1. In0.0625Ga0.9375As/AlAs0.4375P0.5625 on GaAs(001): ML-HSE06+SOC (remark: this method failed a lab check) valence band lineup (first layer measured from the second layer) 0.79 eV
2. SrHgW3O9F3 [P-1], neutral Sr vacancy, Sr-rich: ML-r2SCAN meta-GGA defect formation energy 9.60 eV
3. Mg₄Cr₃Ni₂O₁₅ [Pm]: ML-r²SCAN+U bulk modulus B 91 GPa
4. Lu3Pd on amorphous Al2O3: ML-r2SCAN meta-GGA (remark: a learned potential made the glass; this method failed a lab check) EWF 3.39 eV
5. Er₃CuSnS₇ [P6₃], substitutional titanium impurity at the erbium site: ML-r²SCAN with HSE06 band edges (remark: further charges may be stable; 4f levels left out) (0/-1) CTL above the VBM 2.10 eV
6. Mg₃N₂ [R3̄c]: ML-r²SCAN+rVV10 direction-averaged coefficient of linear thermal expansion (CLTE) at 300 K 8.6 ×10⁻⁶ K⁻¹
7. CsYHgSe₃ [Cmcm]: ML-r²SCAN+rVV10 modulus of rigidity (G) 17.2 GPa
8. amorphous Ge50Si12Se38: ML-HSE06 hybrid DFT (remark: a learned potential made the glass) predicted band gap excluding tail states 1.68 eV
9. a-Al₂O₃ with a largely disordered PtY metal gate, with 4.5 O/nm² at the interface: ML-r2SCAN meta-GGA (remark: a learned potential made the glass) rigid work of separation 3.28 J/m2
10. ML ZrS₂ supported on CoSi₂(110): ML-r²SCAN+rVV10 unrelaxed W_sep 0.78 J/m2
11. Zn₂H₃B₅O₁₁ [C2]: ML-r2SCAN meta-GGA hole effective mass m_h* 5.3 mₑ
12. La2ZnTe4 [P-1]: ML-r²SCAN+rVV10 predicted band-gap energy 1.13 eV
13. Li2RaCa2S4 [R-3m]: ML-r2SCAN meta-GGA optical dielectric constant calculated with r2SCAN 4.36
14. Ba₃RaSc₄O₁₀ [P2₁]: ML-r2SCAN meta-GGA E_form -3.43 eV/atom
15. La₄NiGe [F4̄3m]: ML-r2SCAN meta-GGA E_form -0.43 eV/atom
16. Sm3Gd2Ir20Pt25 [P4/mbm]: ML-r2SCAN meta-GGA resistivity ρ at 300 K 46.2 μΩ cm
17. non-crystalline Zr₀.₈₈Ca₀.₁₂O₀.₈₈₂N₀.₆₆₅: ML-r2SCAN meta-GGA (remark: a learned potential made the glass) static dielectric constant ε_0 26.9
18. Ba₆Be₂BMo₂P₃N₁₄ [P1̄], nitrogen interstitial: ML-HSE06 hybrid DFT (remark: further charges may be stable) (+1/0) CTL above the VBM 0.39 eV
19. GaN channel with an a-B₀.₆Si₀.₄O₁.₄₆N₀.₁₆ dielectric: ML-r²SCAN with hybrid band edges (remark: a learned potential made the glass; this method failed a lab check) conduction band offset (barrier for electrons) 4.33 eV
20. AgAlSnSe4 [I-4], Al on Sn's site, in the growth that favours it most: ML-r²SCAN+rVV10 with HSE06 band edges (remark: further charges may be stable) midgap formation energy 0.18 eV
21. NbCo3Ge4 [Cmm2]: ML-r2SCAN meta-GGA E_form -0.12 eV/atom
22. a-HfO₂ with an Y₃Mo metal gate: ML-r2SCAN meta-GGA (remark: a learned potential made the glass; this method failed a lab check) EWF 3.28 eV
23. BaCaGe₃Sb₃ [C2/m]: ML-HSE06 hybrid DFT predicted band-gap energy 0.00 eV
24. amorphous Sb61B23P16 oxide: ML-r²SCAN+rVV10 (remark: a learned potential made the glass) density (d) 4.63 g/cm³
25. Ca₈AsP₃Br₄ [R3̄m]: ML-r²SCAN+rVV10 electron band mass 0.47 mₑ
26. Zn₂Si₂SbAs₃ [C2], substitutional vanadium impurity at the zinc site, at the allowed chemical potentials that minimize its formation energy: ML-r²SCAN with HSE06 band edges (remark: further charges may be stable) midgap formation energy 1.61 eV
27. L12 ThRh₃(100)/orthorhombic Cu₂ZnSiS₄(010) interface: ML-r²SCAN+rVV10 with HSE06 band edges (remark: this method failed a lab check) φ_Bn 1.49 eV
28. Ba₃Sr₄Sn₉S₁₆ [C2/m]: ML-HSE06 hybrid DFT predicted band-gap energy 1.63 eV
29. Ac₄GeSe₃ [R3̄m]: ML-HSE06+D3 E_form -1.89 eV/atom
30. Al₀.₇₅In₀.₂₅N/Mg₀.₀₆₂₅Cd₀.₂₅Zn₀.₆₈₇₅O heterostructure, pseudomorphic on GaN(0001): ML-HSE06+SOC (remark: this method failed a lab check) conduction band lineup (second layer measured from the first layer) -0.91 eV
31. non-crystalline (Al₂O₃)₀.₄₁₇(HfO₂)₀.₄₈₅(P₂O₅)₀.₀₉₈: ML-r²SCAN+rVV10 (remark: a learned potential made the glass) density (d) 5.32 g/cm³
32. PdBe12 [I4/mmm]: ML-r2SCAN meta-GGA plasma energy 4.42 eV